Estimated by a model fitted to DFT

1. Pm-3m ErMg(100) on I41md TaAs(001): ML-r2SCAN+rVV10 work of separation 3.28 J/m2
2. film of copper diselenide (101) on manganese dioxide (100): ML-r2SCAN+rVV10 (remark: this method failed a lab check: work of separation) work of separation 0.67 J/m2
3. C2/m CuAl(11-2) on P63/mmc PtSn(10-11): ML-r2SCAN+rVV10 work of separation 3.12 J/m2
4. film of diiron boride (001) on calcium cyanamide (01-12): ML-r2SCAN+rVV10 (remark: this method failed a lab check: work of separation) work of separation 0.93 J/m2
5. titanium aluminide (101)/hafnium nitride (001) stack: ML-r2SCAN+rVV10 (remark: this method has passed no lab check, and failed one on pairs that react) work of separation 2.56 J/m2
6. film of hafnium(10-11) on TmIn3(100): ML-r2SCAN+rVV10 work of separation 2.91 J/m2
7. Pnma ZrGe(110) on Fm-3m CaS(100): ML-r2SCAN+rVV10 (remark: this method failed a lab check: work of separation) work of separation 0.74 J/m2
8. Pm-3m Sc3InN(100) on I-43d Cu15Si4(100): ML-r2SCAN+rVV10 work of separation 2.82 J/m2
9. film of beryllium oxide (11-20) on cuprous oxide (110): ML-r2SCAN+rVV10 work of separation 0.94 J/m2
10. film of trivanadium silicide (110) on copper(100): ML-r2SCAN+rVV10 work of separation 3.85 J/m2
11. film of Pt2Si3(0001) on erbium(0001): ML-r2SCAN+rVV10 work of separation 3.67 J/m2
12. film of calcium hydride chloride (001) on copper indium sulfide (101): ML-r2SCAN+rVV10 work of separation 0.2 J/m2